Estimates, from a fitted model

ML-estimated room-temperature thermal conductivity [W/(cm K)]:
RhVSb | 0.055
Pb₂AgCl₅ (I4/mcm) | 0.00375
InCrTlKTe₄ | 0.0051
ZnGeSb₂ | 0.074
ErEuO₃ | 0.0410
Nb6Ag3SbSeO17 | 0.0103
Fe₄CeSi₁₂ | 0.075
Ca₀.₇₁Sr₀.₂₉F₂ | 0.0407
TbNa₃Br₆ | 0.0069
Si2Sn3Te6 | 0.0068
Ca2.958Mn0.003Fe0.099Pb1.1834Al0.7566Si3O12 | 0.0209
Li3Ag5Sb2Te7 | 0.00351
BrNiSb | 0.084
Al₃NdSb₄ | 0.073
Al₆₇Cu₈.₃₉V₂₄.₆₁ | 0.139
BaHfAs₂O₈ | 0.0306